Estimates from a network trained on simulations for real and hypothetical materials.

crystal; space group; method; remark; estimated band gap [eV]
YPoBr; C2/m; ML-HSE06; -; 1.66
Sr2TiSiAs4; I-4; ML-HSEsol; -; 1.17
TbGeSe3; P21/c; ML-HSE06+D3; 4f levels left out; 2.13
Si3As4; I-42m; ML-HSE06; -; 0.69
TlTm2IrO6; C2/m; ML-HSE06; 4f levels left out; 1.47
Sb3Sn5Se20; Pm; ML-HSE06; -; 0.03
EuHf10S16; P-1; ML-HSE06; -; 0.00
CaB2O4; I41/acd; ML-HSE06; -; 7.42
ThCs6Se3S5; Pm; ML-HSE06; -; 2.67
SiPO3; R-3; ML-HSE06; -; 4.40
LiCuIn2Te4; Pbcn; ML-DD-r2SCANH with spin-orbit coupling; -; 1.35
BaZrTl2ZnI10; P-1; ML-HSE06; -; 2.60
CaSn2Br6·5H2O; C2/c; ML-HSE06; -; 4.22
C2H12Br4HgN6; R3m; ML-GW (G₀W₀@r2SCAN); -; 4.80
GeCr2O4; Fd-3m; ML-HSE06; -; 2.27
NiSi3P4; Pmn21; ML-HSE06 with spin-orbit coupling; -; 0.82
RbMnF5; C2/c; ML-HSE06; -; 3.84
Mg3In2S6; C2; ML-HSE06; -; 3.12
Zn3Re6Ni3O16; R3m; ML-HSE06; -; 1.87
In2TiBr2F4; C2/m; ML-HSE06; -; 2.40
NiRh2Sb3; P-6m2; ML-HSE06; -; 0.00
Bi8TiF6; P4/nmm; ML-HSE06; -; 0.47
NaTlBr2Cl2; P2/c; ML-HSE06; -; 2.75
CdZnSbAs; P-1; ML-DD-RSH-CAM with spin-orbit coupling; -; 0.32